Surrogate-model predictions

According to ML-estimated r²SCAN, Zn migration by the vacancy mechanism in SiC in F-43m (3C, on C's site, paired with a vacancy of C, charge -4) has a migration barrier of 4.61 eV. According to estimated r²SCAN, Sr$_{i}$ diffusion in aluminum nitride (AlN) (q = +2) has a migration barrier of 1.18 eV. According to estimated r²SCAN, La migration by the interstitial mechanism in ZnTe in F-43m (zinc-blende, charge +3) has a migration barrier of 1.38 eV. According to surrogate r²SCAN, Ni$_{i}$ diffusion in bixbyite indium(III) oxide (q = +1) has a migration barrier of 0.75 eV. At the surrogate HSE06 level, Mn migration by the interstitial mechanism in GeO2 in P3121 (α-quartz, charge +1) shows a migration barrier of 0.46 eV. At the ML-estimated r²SCAN level, Ge migration by the interstitial mechanism in SnO in P4/nmm (tetragonal, charge +2) shows a migration barrier of 0.98 eV. According to ML-HSE06, P$_{i}$ diffusion in aluminum arsenide (AlAs) (q = -1) has a migration barrier of 0.98 eV. According to ML-estimated r²SCAN, Ru$_{i}$ diffusion in cuprite copper(I) oxide (q = +3) has a migration barrier of 1.08 eV. According to ML-estimated r²SCAN, Br migration by the interstitial mechanism in Ge in Fd-3m (diamond-cubic, charge -1) has a migration barrier of 1.19 eV. According to ML-predicted r²SCAN, Sn$_{i}$ diffusion in cadmium telluride (CdTe) (q = +4) has a migration barrier of 1.25 eV. At the ML-estimated r²SCAN level, Mo$_{i}$ diffusion in bixbyite scandia (q = +6) shows a migration barrier of 2.4 eV. At the ML-predicted r²SCAN level, interstitial vanadium diffusion in rhombohedral LAO (q = +5) shows a migration barrier of 2.56 eV. At the estimated r²SCAN level, Hf$_{i}$ diffusion in gallium antimonide (GaSb) (q = +1) shows a migration barrier of 1.73 eV. At the surrogate HSE06 level, Te migration by the interstitial mechanism in Al2O3 in R-3c (corundum, charge +6) shows a migration barrier of 4.79 eV. At the surrogate r²SCAN level, Fe$_{i}$ diffusion in polar orthorhombic hafnia (q = 0) shows a migration barrier of 1.78 eV. At the ML-predicted r²SCAN level, Ti migration by the interstitial mechanism in Si in Fd-3m (diamond-cubic, charge +2) shows a migration barrier of 1.56 eV.